ML estimates for materials that may not exist.

ML-r²SCAN with hybrid band edges predicts that a-Sc2Si2O7 on a Ge substrate (remark: a learned potential made the glass; this method failed a lab check) has an electron barrier of 3.45 eV. ML-r²SCAN+rVV10 gives Li2ZrTiBeC2O10 [C2] a shear modulus of 54 GPa. ML-r²SCAN+rVV10 predicts that a dilute Hf solute in rhodium [R-3m] has a heat of solution from its element of -2.43 eV. ML-DFT-r2SCAN gives the (01-11) surface of Pt2Zn2Al [P-3m1] a surface energy of 1.28 J/m². ML-DFT-r2SCAN predicts that non-crystalline B2O3–SiO2–CaO–Al2O3 (41 mol% B2O3, 32.8 mol% SiO2, 17.9 mol% CaO, 8.2 mol% Al2O3) (remark: a learned potential made the glass) has a static dielectric constant of 5.13. ML-r²SCAN+rVV10 with HSE06 band edges predicts that a Zn substitutional on Zr in zirconium molybdate [C2/m] (remark: further charges may be stable) has a transition level above valence band (0/-1) of 1.26 eV. ML-HSE06 on a learned potential's paths gives O hopping between interstitial positions in BaAgB3O6 [C222_1] (ion charge: 1, path: the easiest) a migration barrier of 0.78 eV. ML-DFT-r2SCAN predicts that the (10-12) facet of SrMg2Al3 [P6/mmm] has an adsorption energy of H2O by r2SCAN of -0.80 eV. ML-DFT-HSE06 gives Zr3UCr2Si3O18 [I41/amd] a predicted band gap of 3.01 eV. ML-r²SCAN+rVV10 with HSE06 band edges predicts that GaTe monolayer in contact with Cu3Au(111) (remark: this method failed a lab check) has an electron barrier of 0.55 eV. ML-DFT-HSE06 predicts that the (001) facet of YAcS3 [Pnma] (from the bulk band edges) has an ionization potential of 5.77 eV. ML-DFT-r2SCAN predicts that Ba2Sr2As2O [I4/mmm] has a static dielectric constant of 27.8.